Estimates, from a fitted model

# ML-estimated band gap [eV]; ML-estimated indentation hardness [GPa]
Nb2Bi4Te6PdS6 | 0.42, 1.33
Zn2Sn0.96Pd0.04O4 | 3.25, 8.0
Ge1.2Sn0.8Sb2Te5 | 0.45, 0.70
Zn4B4.8Au1.2O13 | 2.87, 8.1
lead cadmium iodide Pb0.65Cd0.35I2 | 2.62, 0.53
ErOsBrO3 | 1.00, 5.6
AgLiSe4 | 1.43, 1.41
Sr0.03Ca3.97Bi6O13 | 2.86, 3.46
Li1.6ZnCu0.4SiS4 | 3.43, 3.50
CsO6Ti1.07W0.93 (Fd-3m) | 3.16, 6.0
mercury manganese telluride Hg0.87Mn0.13Te | 0.44, 0.59
MgCl1.8F0.2 | 7.58, 1.24
Cs2NaBi0.1Sb0.9Br6 | 2.38, 0.70
BrISn | 2.87, 0.445
KSb3NiS6 | 1.26, 1.28
La8In0.11Sb1.89S15 | 2.19, 2.58